Surrogate-model predictions

When Sr3V2O8 (01-12) with a MgB4 (101) overlayer is calculated with surrogate r2SCAN+rVV10, the ideal work of separation is 1.36 J/m². We ran surrogate r2SCAN+rVV10 on ZrSi2 (010) with a TiGa3 (112) overlayer and found that its ideal work of separation is 3.25 J/m². When BaS (100) with a MgAu (110) overlayer is calculated with surrogate r2SCAN+rVV10 (remark: this method failed a lab check: work of separation), the ideal work of separation is 0.66 J/m². We ran surrogate r2SCAN+rVV10 on Sc2O3 (110) with a cubic HfO2 (110) overlayer and found that its ideal work of separation is 3.39 J/m². When F-43m GaN(110) on Pnnm In4Te3(010) is calculated with surrogate r2SCAN+rVV10, the ideal work of separation is 0.64 J/m². When Pnnm CuSe2(010) on P-6m2 GaSe(0001) is calculated with surrogate r2SCAN+rVV10 (remark: this method failed a lab check: work of separation), the ideal work of separation is 0.24 J/m². When Pt3Si (11-1) with a Bi (01-12) overlayer is calculated with surrogate r2SCAN+rVV10, the ideal work of separation is 1.94 J/m². When TaTe4 (100) with an Ir (111) overlayer is calculated with surrogate r2SCAN+rVV10, the ideal work of separation is 1.5 J/m². We ran surrogate r2SCAN+rVV10 on P6/mmm LaGa2(0001) on Cmcm FeAl6(001) and found that its ideal work of separation is 2.36 J/m². When BeSiN2 (100) with a MgAu (110) overlayer is calculated with surrogate r2SCAN+rVV10 (remark: this method failed a lab check: work of separation), the ideal work of separation is 2.44 J/m². We ran surrogate r2SCAN+rVV10 on P6/mmm SrPd5(0001) on R-3m Sr3V2O8(0001) (remark: this method failed a lab check: work of separation) and found that its ideal work of separation is 1.34 J/m². We ran surrogate r2SCAN+rVV10 on Ni2In3 (01-11) with a hexagonal La (0001) overlayer and found that its ideal work of separation is 2.29 J/m².